Machine-learning estimates, not calculations

cubic MgAg(100) deposited on chalcopyrite CaGeN2(001)
functional: ML-r2SCAN+rVV10
remark: this method failed a lab check: work of separation
work of separation: 1.7 J/m2

cubic AlP(100) deposited on cubic Ba2MgWO6(100)
functional: ML-r2SCAN+rVV10
work of separation: 1.92 J/m2

orthorhombic SrRuO3(010) deposited on orthorhombic InGaN2(010) [wurtzite (10-10)]
functional: ML-r2SCAN+rVV10
remark: this method failed a lab check: work of separation
work of separation: 1.6 J/m2

cubic BaMoO3(100) deposited on orthorhombic InS(100)
functional: ML-r2SCAN+rVV10
remark: this method failed a lab check: work of separation
work of separation: 0.99 J/m2

NbSi2(0001) with a CuZn(110) overlayer
functional: ML-r2SCAN+rVV10
remark: this method has passed no lab check, and failed one on pairs that react
work of separation: 3.15 J/m2

tetragonal TaAs(001) deposited on trigonal GeO2(10-11)
functional: ML-r2SCAN+rVV10
remark: this method failed a lab check: work of separation
work of separation: 3.46 J/m2

cubic CoAl(110) deposited on tetragonal SrMoO4(001)
functional: ML-r2SCAN+rVV10
remark: this method failed a lab check: work of separation
work of separation: 0.82 J/m2

cubic ScN(100) deposited on trigonal MgI2(0001)
functional: ML-r2SCAN+rVV10
work of separation: 0.28 J/m2

orthorhombic Cu3Sn(100) deposited on cubic MgAl2O4(100)
functional: ML-r2SCAN+rVV10
remark: this method failed a lab check: work of separation
work of separation: 1.14 J/m2

BaO-ended BaZrO3(001) with an Al3Sc(111) overlayer
functional: ML-r2SCAN+rVV10
remark: this method failed a lab check: a work of adhesion's change between two substrates
work of separation: 0.84 J/m2

MgB2(10−11) with a CuZn(110) overlayer
functional: ML-r2SCAN+rVV10
remark: this method has passed no lab check, and failed one on pairs that react
work of separation: 2.42 J/m2

hexagonal NbN(10-12) deposited on hexagonal Nb2GaC(10-10)
functional: ML-r2SCAN+rVV10
work of separation: 2.51 J/m2

cubic ZnAl2O4(100) deposited on tetragonal ZnSnP2(100)
functional: ML-r2SCAN+rVV10
work of separation: 1.58 J/m2

orthorhombic BaZnOS(011) deposited on trigonal La2O3(01-11)
functional: ML-r2SCAN+rVV10
work of separation: 0.86 J/m2

Fm-3m Ni(111) on Pnma BaSi2O5(100)
functional: ML-r2SCAN+rVV10
remark: this method failed a lab check: work of separation
work of separation: 0.34 J/m2

orthorhombic Mo2C(010) deposited on AlB2-type ThNi2(0001)
functional: ML-r2SCAN+rVV10
work of separation: 4.68 J/m2

SiC(110) [F-43m] deposited on rock-salt NiO(100)
functional: ML-r2SCAN+rVV10
work of separation: 2.32 J/m2

β-W(100) deposited on orthorhombic Ru4Si3(001)
functional: ML-r2SCAN+rVV10
work of separation: 5.22 J/m2

rhombohedral Y2C(10-14) deposited on orthorhombic BaCu2Se2(001)
functional: ML-r2SCAN+rVV10
remark: this method failed a lab check: work of separation
work of separation: 2.47 J/m2

Mn5Si3-type Y5Si3(0001) deposited on hexagonal WN(10-10)
functional: ML-r2SCAN+rVV10
work of separation: 2.1 J/m2

tetragonal Nb3Si2(111) deposited on fcc Ag(111)
functional: ML-r2SCAN+rVV10
work of separation: 2.49 J/m2

Fm-3m Co2FeSi(111) on P4/nmm BaHI(001)
functional: ML-r2SCAN+rVV10
remark: this method failed a lab check: work of separation
work of separation: 0.5 J/m2

half-Heusler ZrCoBi(100) deposited on cubic Si(100)
functional: ML-r2SCAN+rVV10
work of separation: 2.45 J/m2

tetragonal NbAs(001) deposited on orthorhombic SrCaSi(001)
functional: ML-r2SCAN+rVV10
remark: this method failed a lab check: work of separation
work of separation: 2.08 J/m2

P-3m1 BaMg2Sb2(0001) on P4/nmm AgLaOS(102)
functional: ML-r2SCAN+rVV10
work of separation: 1.04 J/m2

tetragonal CuAl2(110) deposited on orthorhombic NbB(001)
functional: ML-r2SCAN+rVV10
work of separation: 4.08 J/m2

tetragonal Ti2N(110) deposited on trigonal Ti2O(10-10)
functional: ML-r2SCAN+rVV10
work of separation: 4.56 J/m2

NiAl(110) on B-ended MoB2(0001) (rhombohedral MoB2 structure)
functional: ML-r2SCAN+rVV10
remark: this method has passed no lab check, and failed one on pairs that react
work of separation: 3.29 J/m2

orthorhombic SrH2(100) deposited on cubic Si(110)
functional: ML-r2SCAN+rVV10
work of separation: 1.7 J/m2

hexagonal NbSe2(0001) deposited on hexagonal CaIn2P2(0001)
functional: ML-r2SCAN+rVV10
remark: this method failed a lab check: work of separation
work of separation: 1.29 J/m2

cubic Cu3Au(100) deposited on bcc Li(110)
functional: ML-r2SCAN+rVV10
work of separation: 2.27 J/m2

P63/mmc Lu(0001) on Fm-3m NiSi2(111)
functional: ML-r2SCAN+rVV10
work of separation: 3.35 J/m2